Estimated by a model fitted to DFT

m-HfO2, Cu–Sn defect pair (Cu_Hf–Sn_Hf) by ML-estimated HSE06 hybrid DFT (remark: shallow levels aren't counted) → (3-/5-) defect level above the top of the valence band 4.99 eV
4H-SiC, Al incorporated on the Si sublattice paired with interstitial vanadium by ML-HSE06 hybrid DFT → association energy (n-type limit, EF = Ec, positive means attraction) 0.21 eV